Estimated by a model fitted to DFT

Within ML-estimated r2SCAN+rVV10, the Os(0001)–TiSi(110) interface (remark: this method has passed no lab check, and failed one on pairs that react) is found to have a work of separation (WoS) of 4.15 J m-2.

Within ML-estimated r2SCAN+rVV10, P4/nmm ZrS(001) on P2/c MgWO4(110) (remark: this method failed a lab check: work of separation) is found to have a work of interfacial separation of 0.64 J m-2.